Approximate values: calculated results with some random noise added.

Approximate r2SCAN meta-GGA predicts the segregation energy (from the interior of Ge) for C_Ge or C_Si at the Ge/Si(111) interface (1.95×10¹⁴ per cm²) to be -0.16 eV.
The approximate r2SCAN meta-GGA number for the segregation energy (from the interior of GaN) of antimony occupying the nitrogen site at the boundary between the In0.25Ga0.75N layer and the underlying GaN(0001) (0.71×10¹⁴ per cm²) is -0.88 eV.
For the segregation energy (from the interior of In0.5Ga0.5P) for antimony occupying the phosphorus site at the boundary between the In0.5Al0.5P layer and the underlying In0.5Ga0.5P(001) (1.55×10¹⁴ per cm²), the approximate r2SCAN meta-GGA value is 0.0 eV.
According to approximate HSE06 hybrid DFT, the segregation energy (from the interior of Ge) for Te in place of Ge at the interface of GaAs on Ge(001) (1.55×10¹⁴ per cm²) equals about -0.2 eV.
The segregation energy (from the interior of GaN) for Cl as an interstitial at the interface of AlN on GaN(0001) (2.85×10¹⁴ per cm²), according to approximate HSE06 hybrid DFT, is -0.2 eV.
With exchange and correlation described by approximate HSE06 hybrid DFT, the segregation energy (from the interior of GaSb) for nitrogen occupying the antimony site at the boundary between the InAs layer and the underlying GaSb(001) (1.33×10¹⁴ per cm²) is -0.31 eV.
In the case of substitutional Si on the Al, Ga or In site at the In0.5Al0.5P/In0.5Ga0.5P(001) heterointerface (1.55×10¹⁴ per cm²), the segregation energy (from the interior of In0.5Al0.5P) from approximate r2SCAN meta-GGA is -0.2 eV.
The short answer is that the approximate r2SCAN meta-GGA segregation energy (from the interior of In0.5Ga0.5As) for Mn replacing Ga or In at the interface of In0.5Ga0.5As grown on InP(001) (1.43×10¹⁴ per cm²) is 0.0 eV.
The approximate r2SCAN meta-GGA data give the segregation energy (from the interior of Si) for Ga_Ge or Ga_Si at the Ge/Si(110) interface (1.59×10¹⁴ per cm²) as about -0.45 eV.
Approximate r2SCAN meta-GGA puts the segregation energy (from the interior of Si) for Zn_Ge or Zn_Si at the Ge/Si(110) interface (1.59×10¹⁴ per cm²) at -0.86 eV.
Evaluating the segregation energy (from the interior of In0.5Ga0.5As) for C replacing As or P at the interface of In0.5Ga0.5As grown on InP(001) (1.43×10¹⁴ per cm²) with approximate r2SCAN meta-GGA gives 0.10 eV.
Entry for Bi_Ge or Bi_Si at the Ge/Si0.25Ge0.75(001) heterointerface (1.59×10¹⁴ per cm²) (remark: the alloy is an ordered stand-in): approximate r2SCAN meta-GGA segregation energy (from the interior of Ge) = about 0.0 eV.
In approximate r2SCAN meta-GGA, the segregation energy (from the interior of Si0.5Ge0.5) associated with Si0.5Ge0.5 on (110) Si with Al substitution for either Ge or Si at the interface (1.19×10¹⁴ per cm²) (remark: the alloy is an ordered stand-in) is 0.0 eV.
For reference, the approximate r2SCAN meta-GGA segregation energy (from the interior of AlAs) for Sn replacing Al or Ga at the interface of AlAs grown on GaAs(001) (1.56×10¹⁴ per cm²) is 0.05 eV.
The approximate HSE06 hybrid DFT value of the segregation energy (from the interior of Si) for carbon occupying the silicon site at the interface of GaP grown on (001)-oriented silicon (1.69×10¹⁴ per cm²) is about -0.33 eV.
Here the segregation energy (from the interior of GaN) for As in place of N at the interface of AlN on GaN(0001) (2.85×10¹⁴ per cm²) is given by approximate r2SCAN meta-GGA as 0.03 eV.
The approximate r2SCAN meta-GGA value of the segregation energy (from the interior of Ge) for interstitial O at the Ge/Si0.25Ge0.75(001) interface (0.79×10¹⁴ per cm²) (remark: the alloy is an ordered stand-in) is about -1.83 eV.
Next is lead occupying the germanium site at the interface of GaAs grown on (110)-oriented germanium (1.46×10¹⁴ per cm²), where approximate HSE06 hybrid DFT puts the segregation energy (from the interior of Ge) at -0.10 eV.
